{"formula": "Co2Sr3O4Br2", "sg": "I4/mmm, no. 139", "xc": "ML-r2SCAN+U and HSE06", "largest ωLO among the polar modes [cm-1]": 581}
{"formula": "HfNiCu2O6", "sg": "P-6m2, no. 187", "xc": "ML-r2SCAN+U and HSE06", "largest ωLO among the polar modes [cm-1]": 719}
{"formula": "CsSiAsTe", "sg": "P-43m, no. 215", "xc": "ML-DFT-r2SCAN", "largest ωLO among the polar modes [cm-1]": 396}
{"formula": "RaSr3Se4", "sg": "Pm-3m", "xc": "ML-r2SCAN and r2SCAN+rVV10", "largest ωLO among the polar modes [cm-1]": 188}
{"formula": "MnS2O4", "sg": "Fd-3m, no. 227", "xc": "ML-PBEsol+U", "largest ωLO among the polar modes [cm-1]": 947}
{"formula": "Ba3CaGa2O9", "sg": "C2/c", "xc": "ML-r2SCAN and HSE06", "largest ωLO among the polar modes [cm-1]": 862}
{"formula": "MgSrCaP2", "sg": "Cmc2_1, no. 36", "xc": "ML-r2SCAN+rVV10 and r2SCAN", "largest ωLO among the polar modes [cm-1]": 387}
{"formula": "tin(II) fluoride", "sg": "P2_12_12_1, no. 19", "xc": "ML-DFT-r2SCAN", "largest ωLO among the polar modes [cm-1]": 498}
{"formula": "Ge3S2Se4", "sg": "P-6m2", "xc": "ML-r2SCAN+rVV10 and r2SCAN", "largest ωLO among the polar modes [cm-1]": 418}
{"formula": "NbInSr2O6", "sg": "Fm-3m, no. 225", "xc": "ML-DFT-r2SCAN", "largest ωLO among the polar modes [cm-1]": 792}
{"formula": "Rb2Cu3AgCl6", "sg": "Cmcm", "xc": "ML-r2SCAN and r2SCAN+rVV10", "largest ωLO among the polar modes [cm-1]": 291}
{"formula": "CdBaO2", "sg": "R-3m, no. 166", "xc": "ML-DFT-r2SCAN", "largest ωLO among the polar modes [cm-1]": 513}